Predictions of a model fitted to DFT for known or invented materials.

formula & space group & case & method & result \\
\hline
RbBaF3 & Pm-3m & - & ML-r2SCAN+U & vibrational energy at 0 K 26 meV atom⁻¹ \\
La$_{3}$Al$_{3}$Ag$_{3}$Rh$_{4}$ & #11 & - & ML-r²SCAN & imaginary dielectric function ε$_{2}$ (interband only) at 1.25 eV 29 \\
LuAgSe$_{3}$ & #14 & - & ML-HSE06+D3 & net magnetization 0.00 μB per atom \\
Zr4Fe6CoNi & P2/m & - & ML-r²SCAN & reflectance at a wavelength of 450 nm 54 % \\
Cd$_{2}$ZnS$_{3}$ & #122 & - & ML-r²SCAN & electronic band gap at the r2SCAN level without SOC 1.8 eV \\
Mn3O2(BO3) & P2/m & - & ML-r2SCAN+U & energy advantage of parallel spin alignment over the best alternative arrangement -23 meV per magnetic atom \\
CsTlTe5 & Cm & - & ML-r2SCAN + SOC & r2SCAN band gap with spin-orbit coupling 0.4 eV \\
SrYRuH$_{6}$ & #216 & - & ML-r²SCAN & Young modulus 105 GPa \\
La4W3Mn & Pmm2 & - & ML-r²SCAN & ρ$_{0}$ × λ 26 ×10⁻¹⁶ Ω m² \\
KMgInCl$_{4}$ & #11 & - & ML-r2SCAN + SOC & valence-band spin splitting 0.0 meV \\
tetragonal Ac1 Ca2 O5 Y1 & I4/mcm, no. 140 & - & ML-r²SCAN & predicted direct band gap 3.6 eV \\
Pa$_{2}$Sn$_{3}$IClO$_{7}$ & #99 & - & ML-r2SCAN+rVV10 & cohesive energy of the solid 5.8 eV/atom \\
TiAg3F7 & Cm & - & ML-HSE & predicted smallest same-k valence-to-conduction gap with SOC 3.5 eV \\
Rb$_{2}$TiF$_{6}$ & #186 & - & ML-r2SCAN+U & elastic constant C$_{44}$ 12 GPa \\
PdSe$_{2}$ & #15 & - & ML-r2SCAN+rVV10 & Young modulus 81 GPa \\
FeCaMo$_{2}$O$_{8}$ & #15 & - & ML-r2SCAN shifted to the HSE06 gap & birefringence in the long-wavelength limit 0.10 \\
Zn$_{2}$InPN$_{4}$ & #4 & - & ML-r²SCAN & ionic part of the relative permittivity 5 \\
SrAu$_{2}$PdPt$_{8}$ & #166 & - & ML-r²SCAN & visible transmittance T$_{vis}$ at a film thickness of 10 nm 22 % \\
Fe2(SeO4)3 & P21/c & - & ML-r2SCAN+U shifted to the HSE06 gap & long-wavelength refractive index 1.8 \\
GaAl$_{2}$Sb$_{3}$ & #44 & Te$_{\mathrm{i}}$ & ML-r2SCAN+rVV10, against HSE06's band edges & depth ΔE of the deepest defect level from the closer of E$_{c}$ and E$_{v}$ 0.44 eV \\
Pd6Pt3Ga & P21/m & - & ML-r²SCAN & predicted band gap with SOC 0.0 eV \\
CaPb$_{2}$Cl$_{6}$ & #136 & - & ML-r2SCAN+rVV10 shifted to the HSE06 gap & direct absorption edge (α = 1 μm⁻¹) 4.9 eV \\
Mn3W(MoO4)6 & R3 & - & ML-r2SCAN+U & elastic constant C$_{33}$ 52 GPa \\